Estimates, from a fitted model

# ML-estimated formation enthalpy [eV per atom]; ML-estimated melting temperature [K]; ML-estimated volume modulus [GPa]; ML-estimated highest optical phonon frequency [cm⁻¹]
KLuCl4: -2.48 958 19.0 280
Si2Pb: 0.21 841 65 460
Sc3AlO6: -3.83 2465 193 750
Rh4Yb5 (Pnma, orthorhombic): -0.67 1323 95 200
RbH3I4: -0.53 337 8.1 1500
K5Fe4F16: -2.83 1092 53 510
LuLaTa4Cr6O31: -2.36 1334 53 1100
Y6N5: -1.78 2630 149 400
SrCuCl4: -1.79 861 31.2 320
Ce3S5: -2.36 2088 78 280
NbAlCu: -0.32 1568 158 380
CePt3: -0.94 1938 171 170
YbBi: -0.92 1545 56 110
MnI4: -0.43 617 13.1 190
Dy3NiAlS7: -1.81 1676 74 470
Co3S2: -0.41 1340 133 380
GaBrO: -1.71 998 28.9 770
NbCo3: -0.15 1673 217 260
Si2Na6O7 (P2/c, monoclinic): -2.54 1322 60 960
NbGe3RhWSe9: -0.54 1183 49.3 350
Cs3DyGaNi13: -0.14 1250 83 310
Y2Mo2PdO9: -2.59 1698 126 850
VNi: -0.13 1645 187 260
FeSb2(H4O3)6 (P3, trigonal): -1.12 578 32.4 3200
Rb6PrRe3TeCl19: -1.63 812 16.9 360
Ni7Ge3Br2O12: -1.49 1770 106 750
VNiGa: -0.32 1378 158 280
GdV5O14: -2.58 1228 71 1000
RhOCl: -0.87 1100 41.0 600
Zr1.06S0.06Ir0.98Bi0.9: -0.80 1863 154 240
Hf6Ga2Rh: -0.53 1925 124 240
V2Zn3Si3Ni3O17: -2.24 1443 126 1000